Surrogate-model predictions

| Crystal | Theory | Remark | Work of separation W_sep [J m⁻²] |
|---|---|---|---|
| Rh(111) on YAlO3(001) (orthorhombic perovskite structure) | surrogate r2SCAN+rVV10 | this method failed a lab check: a work of adhesion's change between two substrates | 1.72 |
| tetragonal TaAs(101)/hexagonal Ru(10-10) | surrogate r2SCAN+rVV10 | - | 4.33 |
| tetragonal MnIr(101)/hexagonal Ti2AlC(0001) | surrogate r2SCAN+rVV10 | - | 4.87 |
| AlB2-type YSi2(10-11)/orthorhombic BaTiO3(010) | surrogate r2SCAN+rVV10 | this method failed a lab check: work of separation | 1.26 |
| L10 NbIr(101)/tetragonal Ta2Si(112) | surrogate r2SCAN+rVV10 | - | 4.84 |
| P6/mmm TaB2(10-11) on P42/mbc SeO2(100) | surrogate r2SCAN+rVV10 | this method failed a lab check: work of separation | 0.84 |
| cubic Ir(110)/fcc Ag(100) | surrogate r2SCAN+rVV10 | - | 3.15 |
| P-6m2 GaSe(0001) on C2/c LuNbO4(110) | surrogate r2SCAN+rVV10 | - | 0.38 |
| trigonal SrMg2As2(10-11)/orthorhombic Ba2ZnSb2(110) | surrogate r2SCAN+rVV10 | - | 0.58 |
| tetragonal Nb3B2(100)/orthorhombic LiC(101) | surrogate r2SCAN+rVV10 | this method failed a lab check: work of separation | 1.69 |
| monoclinic Pt3Si(11-1)/hexagonal Pt2Ge(11-21) | surrogate r2SCAN+rVV10 | - | 3.05 |
| P63mc ZnO(11-20) on I-42d CuAlS2(101) | surrogate r2SCAN+rVV10 | - | 1.2 |
| Pm-3m MgAu(110) on Fm-3m CoSi2(110) | surrogate r2SCAN+rVV10 | - | 2.27 |
| Fm-3m Rh(110) on I41/a SrZnF4(101) | surrogate r2SCAN+rVV10 | this method failed a lab check: work of separation | 1.2 |
| hexagonal Re(0001)/orthorhombic CuSbS2(001) | surrogate r2SCAN+rVV10 | this method failed a lab check: work of separation | 2.46 |
| I-42m Ag2BaGeS4(001) on F-43m YPtSb(100) | surrogate r2SCAN+rVV10 | - | 1.28 |
| tetragonal Ta2Si(112)/fcc Pt(111) | surrogate r2SCAN+rVV10 | - | 5.14 |
| cubic Mo3Ge(100)/rhombohedral Bi2Se3(0001) | surrogate r2SCAN+rVV10 | this method failed a lab check: work of separation | 2.33 |
| Pnnm Pd2B(010) on P4/mcc TaTe4(100) | surrogate r2SCAN+rVV10 | - | 1.28 |
| tetragonal FePt(001)/orthorhombic Sb2S3(100) | surrogate r2SCAN+rVV10 | this method failed a lab check: work of separation | 2.38 |
| cubic YH2(111)/tetragonal BaMoO4(101) | surrogate r2SCAN+rVV10 | this method failed a lab check: work of separation | 0.66 |
| orthorhombic YSi(010)/antifluorite Mg2Si(110) | surrogate r2SCAN+rVV10 | this method failed a lab check: work of separation | 1.73 |
| cubic Si(110)/chalcopyrite MgGeP2(100) | surrogate r2SCAN+rVV10 | - | 1.73 |
| trigonal CaCd2Sb2(0001)/trigonal CaZn2P2(0001) | surrogate r2SCAN+rVV10 | - | 0.76 |
| Na(110) on V-ended SrVO3(001) (cubic perovskite structure) | surrogate r2SCAN+rVV10 | this method has passed no lab check, and failed one on pairs that react | 1.5 |
| orthorhombic CoGe2(111)/cubic Mg2Ge(111) | surrogate r2SCAN+rVV10 | this method failed a lab check: work of separation | 1.14 |
| CuZn(110) in contact with Al-terminated 312 MAX-structured Ti3AlC2(0001) | surrogate r2SCAN+rVV10 | this method has passed no lab check, and failed one on pairs that react | 2.63 |
| CoAl(110) on Si-ended CoSi(111) (FeSi structure) | surrogate r2SCAN+rVV10 | this method has passed no lab check, and failed one on pairs that react | 3.74 |
| hexagonal Sm(0001)/hexagonal Sc5Ge3(10-11) | surrogate r2SCAN+rVV10 | - | 2.2 |
| hexagonal Zr(10-11)/hexagonal TaS2(0001) | surrogate r2SCAN+rVV10 | - | 3.99 |
| C49 ZrSi2(010)/α-BaCu2S2(100) | surrogate r2SCAN+rVV10 | this method failed a lab check: work of separation | 2.62 |
| δ-Ni2Si(001)/cubic AgBr(110) | surrogate r2SCAN+rVV10 | this method failed a lab check: work of separation | 1.43 |